Surrogate-model predictions

| Formula | Space group | System | Theory | Result |
|---|---|---|---|---|
| θ-Al2O3 | C2/m | N on O's site next to Nb on Al's site | surrogate HSE06 | pair binding energy (neutral defects, positive = bound) 3 eV |
| baddeleyite-type HfO<sub>2</sub> | - | Hf<sub>O</sub>-Be<sub>Hf</sub> associate | ML-HSE06 | pair binding energy (Be<sub>Hf</sub> (q = -2) + Hf<sub>O</sub> (q = 0) -> (Be<sub>Hf</sub>-Hf<sub>O</sub>) (q = -2), positive = bound) 2.24 eV |
| zinc-blende SiGe | F-43m, cubic | Cr<sub>i</sub>-N<sub>Si</sub> associate, an ordered alloy | surrogate HSE06 | pair binding energy (N<sub>Si</sub> (q = 0) + Cr<sub>i</sub> (q = +1) -> (N<sub>Si</sub>-Cr<sub>i</sub>) (q = +1), positive = bound) 1.37 eV |
| 4H-SiC | P6<sub>3</sub>mc, hexagonal | Be<sub>i</sub>-P<sub>C</sub> associate | estimated HSE06 | pair binding energy (P<sub>C</sub> (q = +1) + Be<sub>i</sub> (q = 0) -> (P<sub>C</sub>-Be<sub>i</sub>) (q = +1), positive = bound) 0.34 eV |